Estimates from a network trained on simulations for known or invented materials (not simulated directly)

When CuRh2O3(OH) [C2, no. 5] is calculated with ML-r2SCAN, the ε_s is 14.2.
We ran ML-r2SCAN on Mn2CoAl2B2 [Cmmm, no. 65] and found that its G-modulus is 139 GPa.
We ran ML-r2SCAN+rVV10 on 1L SnS2 contacted by Ti2CCl2 and found that its unrelaxed work of adhesion is 0.23 J m-2.
We ran ML-r2SCAN on amorphous Si85N15 oxynitride with 94% N (remark: a learned potential made the glass) and found that its dielectric constant κ (static) is 9.4.
When Nd5Mo(BO3)6 [P-1, no. 2] is calculated with ML-r2SCAN, the formation energy per atom is -3.11 eV per atom.
When Y2NiPtO6 (111) [P2_1/c, no. 14] is calculated with ML-r2SCAN, the surface energy is 1.67 J m-2.
When β-Ta2N (11-2-1) grown on orthorhombic PtO2 (010) is calculated with ML-r2SCAN+rVV10 (remark: this method failed a lab check), the W_sep is 6.08 J m-2.
We ran ML-r2SCAN+rVV10 on Ba4AsPCl2 [C2, no. 5] and found that its valence-band hole effective mass is 3.7 m_e.
When Mn7PbS9N [P-6m2, no. 187] is calculated with ML-r2SCAN, the predicted bandgap is 0.00 eV.
When TaRh3 on ZnSe(001) is calculated with ML-r2SCAN, the interface energy per unit area is 1.17 J m-2.
We ran ML-r2SCAN+rVV10 on 1L Bi2Se3 contacted by Cu (111) and found that its unrelaxed work of adhesion is 1.09 J m-2.
When ScGa2 on 4H-SiC(0001) is calculated with ML-r2SCAN, the interface energy per unit area is 1.53 J m-2.